Values estimated by a neural network.

Compound; Space group; System; Method; Remark; Result
TiGe2/CdZnTe2(110) contact; -; -; ML-r2SCAN meta-GGA; -; interface energy 1.01 J/m²
monoclinic AgHo3Ge2O8F2; C2/c, no. 15; vacant O site, in the growth that favours it most; ML-r2SCAN with HSE06 band edges; further charges may be stable; formation energy with Fermi level in mid gap 2.59 eV
monoclinic K2Rb2Br3F; P2/c, no. 13; -; ML-r2SCAN meta-GGA; -; electronic permittivity by r2SCAN 2.38
cubic magnesium selenide (MgSe2); Pa-3, no. 205; substitutional Te impurity at the Se site; ML-r2SCAN with HSE06 band edges; further charges may be stable; transition level above valence band (0/-1) 2.46 eV
junction between KSbO3 and LaIn0.5Al0.5O3 on KNbO3(001); -; -; an ML model of a dielectric-dependent hybrid + SOC; this method failed a lab check; electron barrier from the first layer into the second 3.95 eV
WGe2 on Ge(110); -; -; ML-r2SCAN meta-GGA; -; interface energy 1.15 J/m²
HfSiO4 covered by crystalline NbAlN2; -; -; ML-r2SCAN meta-GGA; a learned potential made the glass; unrelaxed work of separation 2.01 J/m²
junction between SrTi0.5Sn0.5O3 and SrGe0.75Ti0.25O3 on Sr0.5Ca0.5SnO3(001); -; -; an ML model of a dielectric-dependent hybrid + SOC; this method failed a lab check; electron barrier from the first layer into the second -0.86 eV
1L WSSe (S side down) on a Sn(100) electrode; -; -; ML-r2SCAN+rVV10; -; unrelaxed work of separation 0.39 J/m²
triclinic rubidium potassium tin sulfide (RbKSnS3); P-1, no. 2; Sn on the S site, in the growth that favours it most; ML-r2SCAN with HSE06 band edges; further charges may be stable; formation energy with Fermi level in mid gap 1.93 eV
monoclinic cesium zinc oxide (Cs2ZnO2); P21/c, no. 14; -; ML-r2SCAN meta-GGA; -; hole mass 11.4 m_e
monoclinic samarium tantalum indium telluride (Sm6Ta3In3Te4); P2/m, no. 10; -; ML-HSE06 hybrid DFT; 4f levels left out; predicted band gap 0.00 eV
HfPtAl2; Cmcm; -; ML-r2SCAN meta-GGA; -; formation energy -0.92 eV/atom
cubic copper aluminum selenide (CuAl2Se4); Fd-3m, no. 227; neutral vacant Cu site, Cu-rich; ML-r2SCAN meta-GGA; -; formation energy 1.45 eV
rhombohedral ZnBe4SeTe4; R3m, no. 160; H interstitial; an ML model of the study of a defect (r2SCAN+rVV10, against HSE06's band edges); further charges may be stable; defect's formation energy in mid-gap, under the growth that favours it 1.50 eV
rhombohedral GeBi2Te4; R-3m, no. 166; Te vacancy (Va_Te) diffusion, ion charge: -2, path: the easiest; ML-HSE06 on a learned potential's paths; -; migration barrier 1.18 eV
orthorhombic Hf-Pd-In-Ga compound Hf2Pd2InGa; Pmc21, no. 26; -; ML-r2SCAN meta-GGA; -; plasma frequency 2.84 eV
amorphous SiO2/HfO2 gate stack with 50% Lu–50% Zr oxide dipole layer; -; -; ML-r2SCAN meta-GGA; "a learned potential made the glass; this method failed a lab check; the HfO2 is largely crystalline"; threshold shift -0.143 V
W; Im-3m; dilute Sn solute; ML-r2SCAN meta-GGA; -; heat of solution from its element 1.84 eV
tetragonal HoOI; P4/nmm, no. 129; (001) slab, from the bulk band edges; ML-r2SCAN+U; 4f levels left out; ionization potential 6.57 eV
monoclinic Cu2ZnSiTe2S2; C2, no. 5; substitutional Ni impurity at the Cu site; ML-r2SCAN with HSE06 band edges; further charges may be stable; transition level above valence band (+1/0) 0.40 eV
Ba4Ga6O12S; I-43m; Mg on Ga's site; an ML model of the study of a defect (r2SCAN, against HSE06's band edges); further charges may be stable; defect's formation energy in mid-gap, under the growth that favours it 0.88 eV
rhombohedral Na4SrTl(PO4)3; R3c, no. 161; -; ML-HSE06 hybrid DFT; -; electronic permittivity 2.67
monoclinic Fe2Cu3BS5; P2/m, no. 10; -; ML-HSE06 hybrid DFT; -; electronic permittivity 8.6
CdS2; P43212; (001) surface, from the bulk band edges; ML-r2SCAN meta-GGA; -; ionization potential 5.54 eV
Cs2B2TeS3; C2; -; ML-r2SCAN meta-GGA; -; static dielectric constant 6.6
monoclinic zinc cadmium sulfide (Zn2CdS3); Cc, no. 9; migration of the Cd interstitial, ion charge: 2, path: the easiest; ML-r2SCAN+rVV10 on a learned potential's paths; -; migration barrier 0.51 eV
NaCoNi2Sn3O10; R3c; -; ML-HSE06 hybrid DFT; -; electronic permittivity 4.18
Cd(N3)2; P21/c; N vacancy; ML-r2SCAN+rVV10 with HSE06 band edges; further charges may be stable; transition level above valence band (0/-1) 3.61 eV
tetragonal Fr2Rb2U3PbO12; P4/nmm, no. 129; -; ML-r2SCAN meta-GGA; -; hole mass 1.91 m_e
TlAlVF6; P312; -; ML-HSE06 hybrid DFT; -; electronic permittivity 2.25
junction between AlSb and Mg0.3125Zn0.6875Te on InAs(001); -; -; ML-HSE06 + SOC; this method failed a lab check; hole barrier from the first layer into the second 0.62 eV